fcc Al(100)/trirutile Bi2MgO6(101) interface, lattice match 2 / ML-r2SCAN+rVV10 with HSE06 band edges (remark: this method failed a lab check) / electron injection barrier: -1.0 eV
YAuGeSe3 (space group Pnma, orthorhombic) / ML-r2SCAN+rVV10 / hole effective mass: 0.6 m0
CaBiO2Cl (space group P2_1/m, monoclinic) / ML-r2SCAN+rVV10 / predicted E_gap: 3.9 eV
Cu5GaGe6 (space group Cmmm, orthorhombic) / ML-r2SCAN / predicted E_gap: 0.0 eV
TlVO(SO4)2 (space group P2_12_12_1, orthorhombic), N atom occupying an O lattice site (N_O), in the growth that favours it most / ML-r2SCAN with HSE06 band edges (remark: further charges may be stable) / E_form (EF at midgap): 3.7 eV
Y6Se3S2 (space group C2/m, monoclinic) / ML-r2SCAN / plasma frequency ωp: 2.7 eV
(0001) ScGa5(BO3)6 surface (space group P-3, trigonal), from the bulk band edges / ML-HSE06 / ionization potential (IP): 8.2 eV
Sr6Sn7Pb2Se8O16 (space group Pc, monoclinic) / ML-r2SCAN (remark: without LO-TO splitting) / top zone-centre optical mode: 671 cm-1
LaRbCr2O8 (space group P1, triclinic) / ML-r2SCAN / electron effective mass: 6 m0
Li2BiTaO6 (space group P2/c, monoclinic) / ML-HSE06 / predicted E_gap: 3.1 eV
(01-18) Mn3Fe8Si surface (space group R3m, rhombohedral) / ML-r2SCAN / energy of sulfur adsorption with the regularized-restored SCAN (r²SCAN) functional: -2.7 eV
Al2Ga7N17 (space group P4/nnc, tetragonal) / ML-HSE06 / predicted E_gap: 2.5 eV
Pm-3m HoTl(111) on Fd-3m Si(110), fit 2 / ML-r2SCAN+rVV10 (remark: this method failed a lab check) / work of separation W_sep: 2.3 J m⁻²
LaPd5 on Si(110), with segregated Mo / ML-r2SCAN / interface energy: -0.5 J m⁻²
MgPtNpO6 (space group P-31c, trigonal), Mg on the Pt site (MgPt) / ML-r2SCAN with HSE06 band edges (remark: further charges may be stable) / (0/-1) thermodynamic transition level above the valence band edge: 0.6 eV
orthorhombic TiSi(001)/cubic AlAs(110) interface / ML-r2SCAN+rVV10 (remark: this method failed a lab check) / work of separation W_sep: 1.3 J m⁻²
interface between Cd(0001) and lithiophosphate-type Li3PO4(010) / ML-r2SCAN+rVV10 with HSE06 band edges / electron injection barrier: 4.3 eV
RbCuBr3 (space group Pbcn) / ML-HSE06 / predicted E_gap: 2.0 eV
amorphous C51H32Si17 at 1.862 g/cm³ / ML-r2SCAN (remark: a learned potential made the glass) / total dielectric constant (electronic + ionic): 7.2
Hf2PdN (space group Cmcm, orthorhombic) / ML-PBEsol / enthalpy of formation: -1.3 eV per atom
In0.4375Al0.125Ga0.4375P/GaP on GaAs(001) / ML-HSE06 + spin-orbit coupling (remark: this method failed a lab check) / ΔEv (In0.4375Al0.125Ga0.4375P relative to GaP): -0.2 eV
amorphous Sc0.6Al0.4O0.91N0.39 on a 4H-SiC substrate / ML-r2SCAN with hybrid band edges (remark: a learned potential made the glass; this method failed a lab check) / ΔEc (Sc0.6Al0.4O0.91N0.39 relative to 4H-SiC): 0.5 eV
Ga3CrO6 (space group P-4m2, tetragonal) / ML-r2SCAN+U+rVV10 / bulk modulus B: 214 GPa
(10-14) CoGa(BO3)2 surface (space group R-3, rhombohedral) / an ML model of the study of adsorption in HSE06 (starting from r2SCAN's structures) / H2O adsorption energy (HSE06): -1.4 eV
Zn (space group P42/mnm), (100) surface / ML-r2SCAN / E_vac − EF: 4.2 eV
monolayer PdS2 on AuAl2(111) / ML-r2SCAN+rVV10 with HSE06 band edges (remark: this method failed a lab check) / electron injection barrier: 0.7 eV
InAsSe3 (space group R-3m, rhombohedral) / ML-r2SCAN+rVV10 / predicted E_gap: 0.3 eV
Al2O2Se (space group I4/mmm), interstitial O, in the growth that favours it most / ML-r2SCAN with HSE06 band edges (remark: further charges may be stable) / E_form (EF at midgap): 3.5 eV
K2Sr2SnIrPt2O12 (space group P-1, triclinic) / ML-PBEsol+U / static k value: 16
tetragonal BiOF(001)/monoclinic Cu2SiS3(010) / ML-r2SCAN+rVV10 with HSE06 band edges / ΔEv (BiOF relative to Cu2SiS3): -3.0 eV
Sc2S (space group R-3m), (0001) surface / ML-r2SCAN+rVV10 / surface energy γ: 1.3 J m⁻²
CaSc2S4 (space group Pnma), (100) surface / ML-r2SCAN / ionization potential (IP): 5.4 eV